Machine-learning estimates, not calculations

compound, symmetry, case, functional, migration barrier [eV]
Sc2O3, Ia-3, "Ge migration by the interstitial mechanism, bixbyite, charge +2", surrogate HSE, 1.69
hexagonal SiC (carborundum), "P6₃mc, #186", "diffusion of the Cu_{Si}-v_{Si} complex, 4H, charge state +1", ML-HSE, 4.17
ZnSe, F-43m, "Bi migration by the interstitial mechanism, zinc-blende, charge +1", ML-predicted HSE, 0.85
tetragonal ZrO₂ (zirconium oxide), "P4₂/nmc, #137", "interstitial B (Bᵢ) diffusion, tetragonal, charge state -1", surrogate HSE, 1.7
cubic In₂O₃ (indium sesquioxide), "Ia-3, #206", "interstitial I (Iᵢ) diffusion, bixbyite, charge state -1", ML-estimated r²SCAN, 1.63
cubic BAs (boron monoarsenide), "F-43m, #216", "interstitial Mo (Moᵢ) diffusion, zinc-blende, charge state +1", ML-predicted r²SCAN, 2.36
tetragonal SnO₂ (tin(IV) oxide), "P4₂/mnm, #136", "interstitial H (Hᵢ) diffusion, rutile, charge state -1", ML-predicted r²SCAN, 0.72
Y2O3, Ia-3, "S migration by the interstitial mechanism, bixbyite, charge 0", estimated r²SCAN, 1.18
rhombohedral LiTaO₃ (lithium metatantalate), "R3c, #161", "interstitial Zr (Zrᵢ) diffusion, rhombohedral, charge state +2", estimated r²SCAN, 2
cubic MgO (magnesium monoxide), "Fm-3m, #225", "interstitial Ge (Geᵢ) diffusion, rock-salt, charge state +4", ML-HSE, 2.44
cubic C (carbon), "Fd-3m, #227", "interstitial Si (Siᵢ) diffusion, diamond-cubic, charge state +2", estimated HSE, 2.6
WS2, P63/mmc, "Pd migration by the interstitial mechanism, bulk 2H, charge 0", estimated r²SCAN, 0.96